Surrogate-model predictions

## Pm-3m FeNi3(110) on Pna21 CdP2(010)
estimated r²SCAN+rVV10 results
remark: this method failed a lab check: work of separation
work of separation: 2.34 J/m²

## P6/mmm YSi2(11-20) on P213 PtAl(111)
estimated r²SCAN+rVV10 results
work of separation: 3.06 J/m²

## Pm-3m ScRh₃(100)/Fm-3m KI(100) stack
estimated r²SCAN+rVV10 results
remark: this method failed a lab check: work of separation
work of separation: 0.78 J/m²

## I-42d CuGaSe₂(110)/Cmcm InI(111) stack
estimated r²SCAN+rVV10 results
work of separation: 0.43 J/m²